compound, space group, functional, remark, highest zone-center phonon [cm⁻¹]
Cu2MgGeTe3S, No. 8, ML-r2SCANh, without LO-TO splitting, 339
SrP2O4, Pm, ML-r²SCAN, without LO-TO splitting, 1090
Al2SiO5, Pnnm, ML-r²SCAN, without LO-TO splitting, 1111
Sb2Te2Se, No. 166, ML-HSE06+D3, without LO-TO splitting, 187
Co2GeSnO6, No. 146, ML-r2SCAN+U, without LO-TO splitting, 691
Na8TiO6, No. 185, ML-HSE, without LO-TO splitting, 710
C7H5NaTe5S, No. 2, ML-r2SCAN+rVV10, without LO-TO splitting, 2988
CrInCuBi3SbO12, P31m, ML-r2SCAN+U, without LO-TO splitting, 753
VS3, No. 2, ML-r²SCAN, without LO-TO splitting, 567
Ag23InS8Br8, No. 5, ML-r²SCAN, without LO-TO splitting, 315
RbNa3Bi4W8O32, No. 1, ML-HSE, without LO-TO splitting, 1000
MoOS, No. 160, ML-r²SCAN, without LO-TO splitting, 619